At the ML-DFT-r2SCAN level, PbAc2I2 [I-4m2] shows a G of 13.3 GPa. According to ML-DFT-r2SCAN, the (001) surface plane of Rh2InAs [No. 14] has an electron work function of 4.47 eV. According to ML-r2SCAN+rVV10, Hg2Sb3I [No. 15] has a m_h of 0.58 m0. According to ML-DFT-HSE06, PbCu2O3 [No. 215] has a predicted band gap E_g of 2.00 eV. According to ML-r2SCAN+U, a neutral O vacancy in SrVO3 [P1] (O-rich) has a formation energy of 3.75 eV. According to ML-r2SCAN+rVV10 with HSE06 band edges, Ag(001) on Mg2SiO4(100) (olivine structure) has an n-type Schottky barrier of 3.52 eV. According to ML-DFT-r2SCAN, Sr3Gd4O9 [No. 146] has an electron band mass of 0.57 m0. At the ML model of the study of a defect (r2SCAN+rVV10, against HSE06's band edges) level, an Al interstitial defect (Al_{i}) in Na2ZnSiTe2Se2 [No. 5] (remark: further charges may be stable) shows an E_f(defect) at E_F = (E_V + E_C)/2 for the most favorable chemical potentials of 2.82 eV. According to ML-DFT-r2SCAN, La2PdSi [No. 194] has an electron-phonon resistivity at 300 K of 116 μΩ cm. According to ML-DFT-r2SCAN, RbCaVO4 [No. 2] has a predicted band gap E_g of 4.21 eV. At the ML-r2SCAN on a learned potential's paths level, V_{O} migration in Y4Zr3O12 [No. 2] (ion charge: -2, path: the easiest) shows an activation barrier for hopping of 0.84 eV. According to ML-DFT-HSE06, a Ge self-interstitial (Ge_{i}) in ScGeTe3 [No. 148] (remark: further charges may be stable) has a trap level E_t − E_v (+1/0) of 0.83 eV.